These calculated values have been blurred a little, so none is exact.

Evaluating the relative energy (Si site in the 2nd Si atomic layer vs. main interface site) for S substituting for Si at the interface between GaP and the Si(001) substrate (1.69×10¹⁴ atoms/cm²) with approximate r2SCAN gives about -0.01 eV.
The approximate r²SCAN with HSE06 band edges data give the Schottky barrier to the conduction band for MoNi4 deposited on Ge(110) (remark: this method failed its lab check) as about 0.54 eV.
What does approximate HSE06 give for the E_bind (positive if bound) for Hf_La⁺ + H_i⁻ ⇌ (Hf_La–H_i)⁰ of hydrogen in an interstitial position next to a hafnium substitutional on lanthanum in hexagonal lanthanum(III) oxide (P-3m1, no. 164)? about 0.42 eV.
For reference, the approximate r²SCAN (VASP, relaxed, force limit: 0.01) ΔSBH for electrons for S for Ge in plane 3 (site 7, with 2 Ge and 2 Si as neighbours) at a contact of amorphous Ti0.50(Si,Ge)0.50 on Si0.5Ge0.5, wide sample 1 is about -0.36 eV.
At the approximate r²SCAN+rVV10 level, the unrelaxed work of separation W_sep for monolayer phosphorene on Ru(11-20) (remark: the sheet didn't stay whole) is 6.24 J m-2.
For the junction between AlAs1−xPx (x = 0.3125) and AlxGa1−xAs (x = 0.1875) grown on Al0.375Ga0.625As(001), the electron barrier from AlAs0.6875P0.3125 into Al0.1875Ga0.8125As at the approximate HSE06 + SOC level of theory is about -0.1 eV.
